These calculated values have been blurred a little, so none is exact

hexagonal La2O3 (P-3m1, trigonal), (Hf_{La} + N_{O}) complex by approximate hybrid DFT (HSE06) (remark: Hf_La–N_O(+5) may not be converged) -> trap level E_t − E_v (+5/+3) 1.48 eV
orthorhombic HfO2 (Pca21, orthorhombic), (Ti_{Hf} + Y_{Hf}) complex by approximate hybrid DFT (HSE06) -> trap level E_t − E_v (−1/−2) 3.54 eV
monoclinic ordered Hf0.5Zr0.5O2 (Pc, monoclinic), (Mg_{Hf} + Ta_{Hf}) complex, an ordered alloy by approximate hybrid DFT (HSE06) -> trap level E_t − E_v (−1/−2) 5.12 eV
4H-SiC, (As_{Si} + V_{C}) complex by approximate hybrid DFT (HSE06) -> trap level E_t − E_v (+3/+2) 0.71 eV
β-Ga2O3 (C2/m, monoclinic), (Be_{Ga} + Mg_{Ga}) complex by approximate hybrid DFT (HSE06) (remark: the host may rearrange around Be_Ga–Mg_Ga(+1)) -> trap level E_t − E_v (+1/0) -0.14 eV
α-Al2O3 (R-3c), Ge on Al's site next to Zr on Al's site by approximate hybrid DFT (HSE06) -> trap level E_t − E_v (−1/−2) 7.33 eV
ZnO, (N_{O} + Li_{i}) complex by approximate hybrid DFT (HSE06) -> trap level E_t − E_v (+1/0) 0.39 eV
GaAs, (Be_{Ga} + V_{Ga}) complex by approximate hybrid DFT (HSE06) (remark: Be_Ga–v_Ga can rearrange into a lower defect) -> trap level E_t − E_v (−1/−2) 0.4 eV
quartz-type GeO2, (P_{Ge} + V_{Ge}) complex by approximate hybrid DFT (HSE06) (remark: the host may rearrange around P_Ge–v_Ge(+1); the host may rearrange around P_Ge–v_Ge(0); P_Ge–v_Ge can rearrange into a lower defect) -> trap level E_t − E_v (+1/0) 2.63 eV
Si, (As_{Si} + C_{i}) complex by approximate hybrid DFT (HSE06) (remark: at or just beyond a band edge in HSE06) -> trap level E_t − E_v (+2/+1) -0.33 eV
rhombohedral perovskite LaAlO3, (Ca_{La} + V_{O}) complex by approximate hybrid DFT (HSE06) -> trap level E_t − E_v (0/−1) 4.19 eV
InP, (P_{In} + Sn_{In}) complex by approximate hybrid DFT (HSE06) -> trap level E_t − E_v (+3/+2) 0.52 eV